Output of a DFT surrogate for known or invented materials (not first-principles results):

ML-DFT-r2SCAN run on ZrIr2Si2(101) surface (I4/mmm) finished: E_surf = 2.3 J/m^2
ML-r2SCAN with HSE06 band edges run on VP on SiGe(001) (remark: this method failed a lab check) finished: n-type Schottky barrier height = 0.7 eV
ML-DFT-r2SCAN run on CeCu2P2 (P-3m1), temperature: 300 finished: average lattice thermal conductivity κL at 300 K without isotope scattering (Boltzmann transport equation, r2SCAN) = 9 W m⁻¹ K⁻¹
ML-DFT-PBEsol run on CaCoP(112) surface (P42/mmc) finished: E_vac − EF = 3.4 eV
ML-DFT-r2SCAN run on Pb21La6O26 (R3m) finished: modulus of rigidity (G) = 18 GPa
ML-DD-RSH-CAM run on P (P-1), C on P's site (remark: further charges may be stable) finished: (0/-1) level relative to the valence band maximum = 1.1 eV
ML-r2SCAN+rVV10 run on CaY4Se5 (C2/m) finished: plasma energy = 4.1 eV
ML-r2SCAN with HSE06 band edges run on α-Ga2O3(0001) covered by NbGa3 (remark: this method failed a lab check) finished: n-type Schottky barrier height = 1.0 eV
ML-r2SCAN with HSE06 band edges run on RhSn2 on SiGe(001) (remark: this method failed a lab check) finished: n-type Schottky barrier height = 0.8 eV
ML-r2SCAN+rVV10 with HSE06 band edges run on Pm-3m PrHg(100) on Fm-3m SrTe(100) (remark: this method failed a lab check; 4f levels left out) finished: n-type Schottky barrier height = 0.1 eV
ML-DFT-r2SCAN run on Li2Mg2P3O9N (P213) (remark: without LO-TO splitting) finished: top zone-centre optical mode = 1238 cm-1
ML-DFT-HSE06 run on PbTiF6 (Fm-3m) finished: high-frequency dielectric constant ε∞ = 2.3
ML-r2SCAN+U and HSE06 run on Ru2PuTaO6 (P1) finished: static relative permittivity = 24
ML-DFT-r2SCAN run on BaCa3O2F4 (Ibam) finished: modulus of rigidity (G) = 35 GPa
ML-DFT-r2SCAN run on Ca2CuAuN (P4/mmm), neutral Au vacancy, Au-rich finished: formation energy E_f = 1.4 eV
ML-r2SCAN+rVV10 run on LiZnCl3 (Cmc21) finished: CBM effective mass = 0.5 m₀
ML-r2SCAN+rVV10 with HSE06 band edges run on orthorhombic Sb2S3(101) deposited on cubic NaCl(100) finished: valence band lineup (Sb2S3 measured from NaCl) = 1.6 eV
ML-DFT-r2SCAN run on fcc Al, Cr at infinite dilution finished: impurity solution energy relative to its pure element = -0.4 eV
ML-DFT-r2SCAN run on CaGe on ZnTe(001) finished: interfacial energy per unit area (γ_int) = -0.8 J/m^2
ML-r2SCAN, quasi-harmonic to first order run on Zr20Ti6Nb4Ge9N18 (C2/m) finished: αV/3 at 300 K (r2SCAN) = 7 10⁻⁶/K
ML-r2SCAN+rVV10 run on MgZn4Se5 (P3m1) finished: average lattice thermal conductivity κL at 300 K without isotope scattering (Boltzmann transport equation, r2SCAN) = 13 W m⁻¹ K⁻¹
ML-r2SCAN+rVV10 run on bilayer CaCl2(H2O)2 (remark: this method failed a lab check) finished: interlayer separation energy = 0.41 J/m^2
ML-r2SCAN+U, with HSE06's ε∞ run on FeSi6AsO16 (P2) finished: static relative permittivity = 5.0
ML-DFT-r2SCAN run on Sr2Mg3Pt4 (C2/m) finished: K0 = 72 GPa
ML-DFT-r2SCAN run on Zr4Ga7Tc5Rh16Au2 (I-4m2) finished: modulus of rigidity (G) = 86 GPa
ML-G0W0 with spin-orbit coupling run on half-Heusler ThPtSn finished: predicted band gap = 0.8 eV
ML-HSE06 with spin–orbit coupling run on In0.9375Al0.0625As0.875Sb0.125/GaSb on InP(001) (remark: this method failed a lab check) finished: valence band lineup (In0.9375Al0.0625As0.875Sb0.125 measured from GaSb) = -0.6 eV
ML-r2SCAN with HSE06 band edges run on BaMg2Se3 (Cmcm), Ba vacancy defect (remark: further charges may be stable) finished: (0/-1) level relative to the valence band maximum = 0.5 eV
ML-DFT-r2SCAN run on Cs7Ag6S7(211) surface (I-43m) finished: E_surf = 0.2 J/m^2
ML-r2SCAN+rVV10 run on Rb4La3CeSe8 (Imma), neutral La vacancy defect, La-rich finished: formation energy E_f = 6.3 eV
ML-DFT-r2SCAN run on WSc on amorphous Al2O3 (remark: a learned potential made the glass; this method failed a lab check) finished: EWF = 3.4 eV
ML-r2SCAN with HSE06 band edges run on ZnS(001) covered by FeGe (remark: this method failed a lab check) finished: n-type Schottky barrier height = 1.4 eV